Rough figures, taken from calculations and perturbed at random

4H-SiC, single Ti atom replacing Si as a nearest neighbour of an interstitial C atom
functional: approximate HSE06
depth of the +2/0 level below the CBM: 2.4 eV

wurtzite GaN, nearest-neighbour configuration of substitutional Cd on the Ga site and the Be_Ga substitutional defect
functional: approximate HSE06
transition level above valence band (-1/-2): 1.14 eV

α-quartz SiO2 [P3221], P atom occupying a Si site next to a vacant O site
functional: approximate HSE06
remark: P_Si–v_O(-3) is lower with its parts further apart; P_Si–v_O(-3) may not be converged; at or just beyond a band edge in HSE06
thermodynamic charge transition level (-1/-3) from the valence band: 8.03 eV

BN [F-43m], interstitial Sb atoms in charge state -1, zinc-blende
functional: approximate r2SCAN
long-range migration barrier (in all three dimensions): 5.32 eV

monoclinic ZrO2, Ca_Zr-Ta_Zr pair
functional: approximate HSE06
binding energy when E_F lies at mid-gap: 0.64 eV

cubic diamond (C), Be on C's site next to O on C's site
functional: approximate HSE06
binding energy (positive if they attract) (Be_C(-2) + O_C(0) → Be_C–O_C(-2)): 2.64 eV

polar orthorhombic HfO2, complex of magnesium at a hafnium site and titanium replacing a hafnium atom
functional: approximate HSE06
remark: Mg_Hf–Ti_Hf(-4) may not be converged
equilibrium binding energy at the conduction band's bottom: -0.4 eV

silicon, first-neighbour pair formed by one Te atom in place of a host Si atom and the B_Si substitutional defect
functional: approximate HSE06
+1/0 ionization level above the VBM: 0.89 eV

Hf0.5Zr0.5O2 in hafnia's polar orthorhombic form, with Hf and Zr in alternate (001) planes, F_O-F_O pair
functional: approximate HSE06
+2/-2 level, VBM-referenced: 4.3 eV

hafnon, HfSiO4, N_O-Si_Hf pair
functional: approximate HSE06
remark: N_O–Si_Hf(+4) may not be converged
ε(+4/+3) − E_V: 0.66 eV

α-Al2O3, C_O-Mg_Al complex
functional: approximate HSE06
remark: the host may rearrange around C_O–Mg_Al(+3)
ε(+3/+2) referenced to the valence band edge: 1.62 eV

w-AlN, Ca in place of one Al atom paired with a Hf atom occupying an Al site
functional: approximate HSE06
charge-conserving binding energy for Ca_Al(+1) + Hf_Al(+1) → Ca_Al–Hf_Al(+2): -0.46 eV

β-Ga2O3, C substituting for O and Ge on the Ga sublattice side by side
functional: approximate HSE06
remark: the host may rearrange around C_O–Ge_Ga(+7); C_O–Ge_Ga(+7) may not be converged; C_O(+5) may not be converged
binding energy (positive if they attract) (C_O(+5) + Ge_Ga(+1) + h⁺ → C_O–Ge_Ga(+7)): -0.58 eV

zinc-blende GaAs, Se in place of one As atom next to a H interstitial
functional: approximate HSE06
E_B (neutral): 1.79 eV

CaF2 [Fm-3m], vacancy of Ca next to a vacancy of Ca
functional: approximate HSE06
remark: the host may rearrange around v_Ca–v_Ca(-2); v_Ca–v_Ca(-3) may not be converged
-2/-3 level, VBM-referenced: 3.48 eV

MgO [Fm-3m], Al hopping via vacancies, rock-salt, on Mg's site, paired with a vacancy of Mg, charge -1
functional: approximate r2SCAN
diffusion barrier (in all three dimensions): 2.02 eV

β-Si3N4, Ti at a Si site next to interstitial H
functional: approximate HSE06
ε(+1/0) above the valence band maximum: 2.58 eV

bulk 2H-MoS2, V_Mo-H_i pair
functional: approximate HSE06
neutral complex dissociation energy: 2.67 eV